Surrogate-model predictions for possibly hypothetical materials (not first-principles results)

When the (001) face of C2 Mg1 P3 Zr4 in Immm is calculated with an ML model of the study of adsorption in HSE06 (starting from r2SCAN's structures), the adsorption energy of H by HSE06 is 0.06 eV.
We ran an ML model of the study of adsorption in HSE06+D4 (starting from r2SCAN's structures) on the (111) face of Cd1 In2 S4 in P-42m and found that its adsorption energy of S by HSE06+D4 is 0.46 eV.
When the (10-17) face of Al1 C1 Cr1 V1 in R3m is calculated with ML-RPBE, the adsorption energy of C by RPBE is 1.61 eV.
When the (10-14) face of Chevrel-phase Mo3Te4 is calculated with an ML model of the study of adsorption in HSE06+D4 (starting from r2SCAN's structures), the adsorption energy of H by HSE06+D4 is 0.06 eV.
We ran an ML model of the study of adsorption in HSE06 (starting from r2SCAN's structures) on the (01-12) surface of CaGe(BO3)2 in R-3 and found that its adsorption energy of H by HSE06 is 0.93 eV.
We ran ML-r²SCAN on the (10-10) face of Ge3 In1 N2 in P6_3/mmc and found that its adsorption energy of H by r2SCAN is -0.55 eV.
When the (001) face of Ni1 Sc1 Si1 in I4_1md is calculated with ML-r²SCAN, the adsorption energy of F by r2SCAN is -2.75 eV.
When the (114) surface of YZr2Zn3 in P4/mmm is calculated with ML-RPBE, the adsorption energy of N by RPBE is -2.28 eV.
We ran ML-RPBE on the (3-1-24) surface of Y13HfSn7S7 in R3 and found that its adsorption energy of OH by RPBE is -1.45 eV.
We ran an ML model of the study of adsorption in HSE06+D4 (starting from r2SCAN+rVV10's structures) on the (001) face of Ba1 O1 Pt1 Te1 in Pnma and found that its adsorption energy of CO by HSE06+D4 is -0.66 eV.
We ran an ML model of the study of adsorption in HSE06 (starting from r2SCAN+rVV10's structures) on the (110) face of Nb5 Se4 in Fmmm and found that its adsorption energy of CO by HSE06 is -1.24 eV.
We ran ML-r²SCAN on the (10-1) face of Al2 As20 La5 Sc3 Y10 in P2/m and found that its adsorption energy of H by r2SCAN is 0.03 eV.
We ran an ML model of the study of adsorption in HSE06 (starting from r2SCAN's structures) on the (10-10) face of Mo2 N1 in P6_3/mmc and found that its adsorption energy of Cl by HSE06 is -2.11 eV.
When the (0001) face of Bi5 Fe1 Pt10 S7 in P3m1 is calculated with ML-RPBE, the adsorption energy of OOH by RPBE is 3.82 eV.
We ran an ML model of the study of adsorption in HSE06 (starting from r2SCAN's structures) on the (110) face of Sc in P4_132 and found that its adsorption energy of O by HSE06 is -3.81 eV.
We ran ML-RPBE on the (010) surface of InGa2As3 in Pmn21 and found that its adsorption energy of O by RPBE is 1.38 eV.